These notes report only estimates from a machine-learned model of what the named methods would give, not calculations or measurements. Some random noise has been added.

For a defect pair in GaAs (F-43m) with La occupying one Ga site next to the V_Ga defect, the ML-HSE06 pair binding strength (energy by which the neutral pair lies below its separate neutral constituents) is about 1.4 eV.
According to ML-HSE06, the pairwise binding energy for C substituting for Mg directly beside the Cr-on-Mg substitution in rock-salt MgO (remark: all defects neutral) equals about 3.3 eV.
Note that the ML-r2SCAN+rVV10 relaxed work of separation for a layer of AgMg(110) on a substrate of W2B(101) (CuAl2 structure) with C at a coverage of 1/4 ML sandwiched between them (remark: this method has passed no lab check, and failed one on pairs that react) is 2.71 J/m².
The ML-HSE06 binding energy for one Cu atom in an interstitial position and Ti at a site normally held by Mg on neighbouring sites in rock-salt MgO (remark: all defects neutral) is 0.9 eV.
In the case of an empty O lattice site directly beside Si at a site normally held by O in TiO2 (I41/amd), the neutral-pair binding energy from ML-HSE06 is about 0.6 eV.
System: a single Y atom replacing Zn paired with a single F atom replacing Se at nearest-neighbour distance in ZnSe; functional: ML-HSE06; neutral-pair binding energy (positive when the pair is more stable than its separate neutral parts): 1.05 eV.
For the pair binding strength (energy by which the neutral pair lies below its separate neutral constituents) of a complex of Cl at a site normally held by S and a single Fe atom replacing Mo at nearest-neighbour separation in bulk 2H-MoS2, ML-HSE06 yields 1.58 eV.
Density functional theory with ML-r2SCAN puts the interface segregation energy for the Ag_i defect at the ScGe (CrB type)/Ge(001) interface (remark: an idealized interface) at about -0.7 eV.
ML-HSE06 predicts the binding energy (energy released when two neutral defects form a neutral pair) for monolayer WSe2 with the N adatom sitting right next to substitutional Ca on the W site to be 0.75 eV.
Entry for interstitial Zr where Mo3Ge (A15) meets Si(110) (remark: an idealized interface): ML-r2SCAN bulk-to-interface transfer energy (dopant energy at the best interface site minus that in the semiconductor) = -2.9 eV.
The ML-r2SCAN number for the segregation energy (minimum dopant energy over interface sites minus its energy within the semiconductor) of one Al atom in place of a host Si atom at the Au (fcc)/SiGe(001) interface (remark: an idealized interface) is -0.9 eV.
Note on the CoAl(110)/rhombohedral MoB2-type MoB2(10-14) interface with 5.7 H atoms per square nanometre (remark: this method has passed no lab check, and failed one on pairs that react): separation energy per unit area (after relaxation, impurity kept on the side that minimizes the energy) with ML-r2SCAN+rVV10 is about 2.5 J/m2.
For a complex of one vacancy and four S on adjoining lattice sites in Si (Fd-3m) with the Al interstitial attached, the ML-HSE06 interstitial trapping energy (energy before capture minus energy after, neutral charge states throughout) is about 1.2 eV.
Estimated complex binding energy (sum of the two neutral formation energies minus that of the neutral pair) for an extra Al atom between lattice sites with one W atom in an interstitial position as its nearest neighbour in β-Ga2O3 (ML-HSE06): -0.63 eV.
Density functional theory with ML-r2SCAN+rVV10 puts the relaxed work of separation (cost per unit area of detaching the film, with the impurity on the more favourable face) for the Au(001)-on-ζ-Fe2N-type W2C(101) interface carrying Cl at 12.9 atoms per nm² (remark: this method has passed no lab check, and failed one on pairs that react) at 0.8 J/m2.
According to ML-HSE06, the neutral complex binding energy for a pair of adjacent defects in Si comprising the F_Si substitutional defect and Ta at an interstitial site equals about 2.8 eV.
Using ML-r2SCAN, we find that the interface segregation energy (lowest-energy interface site minus semiconductor bulk site) for Sn on a host lattice site where amorphous TaYO4 meets Si(001) (remark: an idealized interface; a learned potential made the glass) is about 0.0 eV.
According to ML-r2SCAN, the best-site segregation energy for an interstitial Fe atom at the Hf (hcp)/Ge(110) interface (remark: an idealized interface) equals -2.5 eV.
